Learned estimates of DFT results (not first-principles results).

Rb2YGaBr6 (space group R-3) was studied in ML-r²SCAN+rVV10, where its electron mass m* in the basal (ab) plane equals 1.01 m_0.
RbFeSn3S5 (space group P-43n) (at 300 K) was studied in ML-r²SCAN+rVV10, where its heat-carrier mean free path (median) equals 18.4 nm.
Within ML-r²SCAN0, HfMg2Zr3GeO12 (space group R-3m) is found to have an estimated smallest direct gap of 6.25 eV.
Within ML-DFT-r2SCAN, La6Y3Al13Zn8 (space group Fmm2) is found to have a Fermi-level density of states g(EF) in the presence of SOC of 0.371 per eV per atom.
NaGdMgSeO6 (space group P2_1) was studied in ML-DFT-r2SCAN, where its magnetic moment per atom equals 0.001 μB per atom.
Within ML-r²SCAN+U shifted to the HSE06 gap, Ni6PdO8 (space group Fm-3m) is found to have an optical absorption edge at 1 μm⁻¹ (direct transitions only) of 3.83 eV.
Within ML-r²SCAN+rVV10, podlesnoite (BaCa2(CO3)2F2) is found to have a density ρ of 3.63 g cm⁻³.
Within ML-DFT-r2SCAN, Cu5C2 (space group C2/c) is found to have a density of states at the Fermi energy of 0.263 per eV per atom.